cesium sodium copper oxide (Cs2Na4Cu2O5) (C2/m) by ML-r²SCAN => CBM effective mass 12.3 m0
Mg3SnP2Se2 (P1) by ML-r²SCAN => CBM effective mass 0.273 m0
bismuth scandium chromium sulfide (Bi2ScCrS6) (P21/c) by ML-r²SCAN => CBM effective mass 1.24 m0
Cs2Na6ScGa2As2P3 (Ibam) by ML-r²SCAN+rVV10 => CBM effective mass 0.62 m0